# Values estimated by a neural network for possibly hypothetical materials (not first-principles results)

Formula & Symmetry & Case & Method & Energy required to interchange two atoms on nearby lattice sites [eV] \\
\hline
cubic Ho-In-Bi compound Ho3InBi & Pm-3m, cubic & single In ↔ Ho site swap, charge: 0 & ML-r²SCAN & 2.32 \\
monoclinic Ge2S3 & P2_1/c, monoclinic & single S ↔ Ge site swap, charge: 0 & ML-r²SCAN & 3.14 \\
orthorhombic Sc2SeS2 & Immm, orthorhombic & single S ↔ Se site swap, charge: 0 & ML-r²SCAN & 0.05 \\
tetragonal lithium silver vanadium oxide LiAg2VO4 & P4_2/mcm, tetragonal & single Ag ↔ V site swap, charge: 0 & ML-r²SCAN & 4.21 \\